At the ML-DFT-r2SCAN level, tetragonal magnesium hydride in P42/mnm, no. 136 shows a hole mass of 1.1 m_e.
At the ML-DFT-r2SCAN level, hexagonal KAlSi in P-6m2, no. 187 shows a hole mass of 0.5 m_e.
At the ML-r2SCAN+rVV10 level, NaTiS2Se6 in C2 shows a hole mass of 1.7 m_e.
According to an ML model of a calculation of effective masses (r2SCAN on HSE06's structure, without spin-orbit coupling), triclinic Ta2AsPO10 in P1, no. 1 has a mean hole mass of 5 mₑ.
According to ML-DFT-r2SCAN, rhombohedral Y3O3N in R-3, no. 148 has a hole mass of 4 m_e.
At the ML-r2SCAN+rVV10 level, hexagonal Li2MnNpCl8 in P63mc, no. 186 shows a hole mass of 14 m_e.
At the ML-DFT-r2SCAN level, AgInAs2O7 in C2/c shows a hole mass of 9 m_e.
According to ML-r2SCAN+rVV10, monoclinic C4H10AuNO in P21/c, no. 14 has a hole mass of 1.9 m_e.
At the ML-HSE06 with spin-orbit coupling where it matters, averaged at 300 K, over all directions level, trigonal SnW2O6 in P-31m, no. 162 shows a mean hole mass in HSE06 of 0.7 mₑ.
According to ML-r2SCAN+rVV10, S18H17FCr2O in P-1 has a hole mass of 10 m_e.
According to ML-DFT-r2SCAN, rhombohedral Cs2PaSbO6 in R-3, no. 148 has a hole mass of 2.6 m_e.
According to ML-r2SCAN+rVV10, triclinic C11H15LaO10 in P-1, no. 2 has a hole mass of 10 m_e.
At the ML-DFT-r2SCAN level, monoclinic CaSc3Al2SnN7 in P21, no. 4 shows a hole mass of 1.8 m_e.
According to ML-DFT-r2SCAN, hexagonal KNaTcH9 in P-62m, no. 189 has a hole mass of 7 m_e.
According to ML-DFT-r2SCAN, BaSrTaN3 in R3 has a hole mass of 3 m_e.
According to ML-r2SCAN+rVV10, AsGdH2I4 in P-6m2 has a hole mass of 1.5 m_e.